Machine-learning estimates, not calculations

## gallium(010) deposited on Pt-terminated delafossite-structured PtCoO₂(0001)
estimated r2SCAN+rVV10 results
remark: this method has passed no lab check, and failed one on pairs that react
work of separation: 4.54 J/m²

## Pm-3m NbIr3(100) on P-4m2 AlGaAs2(100) [zincblende (110)]
estimated r2SCAN+rVV10 results
remark: this method failed a lab check: work of separation
work of separation: 3.49 J/m²

## Pnma PdGe(101) on Fm-3m Yb(111)
estimated r2SCAN+rVV10 results
work of separation: 2.67 J/m²

## R-3m TlBiTe2(10-14) on Fd-3m Si(110)
estimated r2SCAN+rVV10 results
work of separation: 1.22 J/m²

## R-3m KNdTe2(0001) on Pnma BaI2(001)
estimated r2SCAN+rVV10 results
work of separation: 0.33 J/m²

## Fm-3m Co(111) on P-3m1 Mg3Sb2(10-11)
estimated r2SCAN+rVV10 results
remark: this method failed a lab check: work of separation
work of separation: 1.67 J/m²

## Pm-3m LaZn(110) on Fm-3m ScAs(100)
estimated r2SCAN+rVV10 results
work of separation: 1.49 J/m²

## P-3m1 Co2AlSi2(0001) on Fm-3m Rb2Se(111)
estimated r2SCAN+rVV10 results
remark: this method failed a lab check: work of separation
work of separation: 0.44 J/m²